crystal & space group & method & λ_dip (reflectance) [nm] \\
\hline
tetragonal ScRu4InGa2 & P4/mmm & ML-r2SCAN & 586 \\
cubic YLa6Ir8 & Fm-3m & ML-r²SCAN+rVV10 & 467 \\
hexagonal Sr2Ce21YSn2Pt9 & P-6m2 & ML-r2SCAN & 438 \\
rhombohedral Au2CaGa2 & R-3m & ML-r2SCAN & 507 \\